Estimates, from a fitted model

For each compound: ML-estimated mean atomic volume [Å³]; ML-estimated Debye temperature [K]; ML-estimated polycrystalline bulk modulus [GPa]; ML-estimated thermal conductivity κ [W/(m K)]; ML-estimated melting point T_m [K]
KCrH2S2O9, 12.0 390 34.3 2.0 905
SrB2Cl8, 25 200 16.0 0.9 448
Ho3Li19Cu10, 17.4 240 31.2 42 617
AuH9C7Br2N, 12.5 190 10.6 1.8 459
monoclinic CoH8C2S2I2N4 (space group P21/c, #14), 15.1 200 14.0 1.6 571
tetragonal ScSF (space group P4/nmm, #129), 16.6 460 90 5.0 1767
Ca2Ti3Ta2O13, 11.9 510 138 1.9 1941
NdTlS2, 27 200 44.1 1.2 1533
tetragonal RbLiSe (space group P4/nmm, #129), 27 230 23.9 1.6 1112
rhombohedral Cu3H9Si18Mo3N9O16 (space group R-3, #148), 13.3 460 53 4.8 1155
Ag2MoH5S2F5, 12.8 200 25.4 0.8 522
Cs6H3OErClF3, 26 160 20.9 0.58 840
Li4InHS3, 17.7 280 22.0 1.7 857
Si2Br5N, 31 130 9.8 1.3 374
KNaDyNbO5, 14.8 390 81 1.6 1728
As2Au5, 18.1 150 109 19 852
TlCl0.63Br0.37, 30 130 23.2 0.43 688
ErRu4Se4, 18.2 270 111 5.6 1493
tetragonal NbSiP (space group P4/nmm, #129), 15.0 590 185 15 2013
Dy4RbSbS9, 24 250 57 0.8 1481
Rb2Gd4K4S9 (space group C2/m), 28 250 37.7 1.5 1579
monoclinic Ti11Ge4 (space group C2/m, #12), 16.4 390 121 10 1838
KNaCeTaO5, 15.0 360 80 1.9 1755
Eu0.75Hg0.25I2, 41 110 18.3 0.60 836
KEuO2, 16.8 340 81 4.2 1907
Al2Si2O7, 10.6 810 163 10 1817
GdMg0.594Be0.006Sb2, 27 230 62 7.6 1455
SrPrTa3Zn2O12, 12.6 390 150 1.3 1794
RbReSeO3, 22 170 18.2 1.6 798
Y2TeCl6Br4, 32 150 13.9 0.58 639
KCdPH2O5, 12.0 350 46.5 1.3 1012
LuNi3, 13.9 320 144 19 1632